Estimates, from a fitted model

For each compound: ML-estimated volume per atom [Å³/atom]; ML-estimated thermal conductivity κ [W/(m K)]
VCd$_{2}$HO$_{5}$: 12.48, 2.15
Gd2Tm12As7: 24.3, 5.4
C$_{12}$Cl$_{10}$S: 18.30, 2.08
Tb$_{4}$N$_{2}$O$_{3}$: 15.26, 2.86
Ba$_{3}$PtO$_{5}$ (space group #62): 16.95, 1.62
Nd$_{3}$S$_{7}$Ta: 21.8, 0.82
ScB$_{2}$Rh: 10.93, 15.3
Ba$_{12}$Bi$_{14}$O$_{33}$: 18.53, 1.50
RbC$_{3}$O$_{4}$S$_{3}$: 19.00, 1.67
Ba$_{3}$TaAs$_{3}$O: 30.4, 1.12
Mg$_{0.1}$Cu$_{0.9}$CrFeO$_{4}$: 10.23, 5.7
NiO$_{6}$SmTe: 12.47, 4.30
C$_{19}$H$_{15}$FO$_{6}$S$_{4}$: 11.22, 2.69
CsCeNiSe$_{3}$: 29.6, 0.86
K2SbCCl5O: 26.8, 0.54
Li$_{2}$H$_{6}$PtO$_{6}$: 7.91, 2.08